Estimates from a network trained on simulations:

Q: What does ML-r²SCAN give for Al3Pt (No. 221)?
A: The shear elastic modulus is 39.0 GPa.

Task: estimate the ML-r²SCAN result for Sr2PdH4 (No. 62).
Answer: estimated bandgap energy 1.92 eV

Task: estimate the ML model of a learned potential result for a-Ge14As6Se32S48 (at.%).
Answer: density ρ 3.01 g/cm³

Task: estimate the ML-r2SCAN+rVV10 result for SiH4Se (No. 38) (temperature: 300).
Answer: isotopically pure average lattice thermal conductivity at 300 K (r2SCAN, BTE) 2.77 W m⁻¹ K⁻¹

Q: What does ML-r²SCAN give for the (110) surface of Cr3Co2SnAs12Pt (Fm-3m)?
A: The E_vac − EF is 4.73 eV.

Q: What does ML-r²SCAN give for SrSO4 (No. 62) (calculated at 300 K)?
A: The isotopically pure lattice thermal conductivity is 1.26 W m⁻¹ K⁻¹.

Q: What does ML-r²SCAN give for a-Si0.77Sc0.17Ti0.06O1.417N0.332 (remark: a learned potential made the glass)?
A: The formation energy per atom (ΔEf) is -2.64 eV/atom.

Task: estimate the ML-r²SCAN result for a single selenium impurity atom in Zr (No. 194).
Answer: solution energy referenced to the solute's elemental chemical potential -1.16 eV

Task: estimate the ML-r²SCAN result for ordered YIn0.75Ga0.25 (No. 123).
Answer: plasma frequency ωp 3.54 eV

Q: What does ML-r²SCAN give for a (1 0 6)-oriented ZnTa6Mn5 surface (No. 38)?
A: The surface energy is 2.56 J m⁻².

Task: estimate the ML-r2SCAN+rVV10 result for Sr8SbP3I4 (No. 15).
Answer: electron band mass 0.49 m_0

Task: estimate the ML-r2SCAN+rVV10 result for BaSnTeO6 (Pmc21).
Answer: heat of formation -1.99 eV/atom

Task: estimate the ML-r²SCAN result for SrCuPd2Ga (No. 119).
Answer: compression modulus 86 GPa

Q: What does ML-r²SCAN give for a-(Ta2O5)0.457(Al2O3)0.314(La2O3)0.133(GeO2)0.095 (remark: a learned potential made the glass)?
A: The estimated bandgap with tail states is 3.89 eV.

Q: What does ML-r²SCAN give for Y7V8O24 (No. 8)?
A: The ε_elec from r2SCAN is 7.09.

Q: What does ML-r2SCAN+rVV10 give for 1L-phosphorene on a Ni(100) electrode?
A: The Wad (unrelaxed) is 4.22 J m⁻².

Q: What does an ML model of a dielectric-dependent hybrid+SOC give for the NaSbO3–KTaO3 heterointerface, (001) orientation, at the in-plane lattice constant of LSAT (remark: this method failed a lab check)?
A: The valence band offset of the first layer with respect to the second layer is -0.61 eV.

Task: estimate the ML-r2SCAN+rVV10 with HSE06 band edges result for 1L-PdSe2 on a Pd(111) electrode (remark: this method failed a lab check).
Answer: n-type barrier height 1.03 eV

Task: estimate the ML-HSE06 result for an oxygen-site vacancy (VO) in AcInO3 (No. 62) (remark: further charges may be stable).
Answer: charge-state transition level (0/+1) referenced to the VBM 2.80 eV

Q: What does ML-r2SCAN and r2SCAN+rVV10 give for C15H11BrF3NO2S (No. 4)?
A: The high-frequency relative permittivity is 2.79.

Task: estimate the ML-r2SCAN+rVV10 result for P21/c Ba2TiO4(010) covered by P21/c Ag2SiS3(001) (remark: this method failed a lab check).
Answer: work of interfacial separation 0.74 J m⁻²

Task: estimate the ML-r²SCAN result for the Zn_Pb + Pb_Zn antisite pair in LaCaZnPb (No. 216) (charge: 0).
Answer: close anti-site pair energy 0.10 eV

Q: What does ML-r²SCAN give for SrCa2Au3 (Cmmm)?
A: The estimated bandgap energy is 0.00 eV.

Q: What does ML-r2SCAN and r2SCAN+rVV10 give for Mg2Si2Sb3P (No. 5)?
A: The static relative permittivity is 11.9.

Task: estimate the ML-r2SCAN with HSE06's shift result for amorphous Nb82Sc18 oxide (remark: a learned potential made the glass; this method failed a lab check).
Answer: estimated Tauc gap 4.24 eV

Q: What does ML-r²SCAN give for a (1 1 0)-oriented Sr2CaAg2 surface (No. 127)?
A: The surface energy is 0.58 J m⁻².

Task: estimate the ML-r2SCAN+rVV10 result for BaAl2Ni2 (No. 166).
Answer: estimated bandgap energy 0.00 eV

Q: What does ML-r2SCAN+rVV10 give for a-(SiO2)0.802(Nb2O5)0.114(La2O3)0.084 (remark: a learned potential made the glass)?
A: The formation energy per atom (E_form) is -3.05 eV/atom.

Task: estimate the ML-r²SCAN result for a neutral N vacancy in Zr8C3N4 (C2/m) (N-rich).
Answer: energy of formation 3.62 eV

Task: estimate the ML-r²SCAN result for a neutral rhodium-site vacancy (VRh) in Ta6Rh5Pt (No. 71) (in the rhodium-rich limit).
Answer: energy of formation 3.17 eV

Q: What does ML-r²SCAN give for a (01-13)-oriented MgSrGe4 surface (No. 164)?
A: The surface energy is 0.70 J m⁻².

Task: estimate the ML-r2SCAN and r2SCAN+rVV10 result for Ag2TeSeO2 (No. 225).
Answer: static relative permittivity 28.3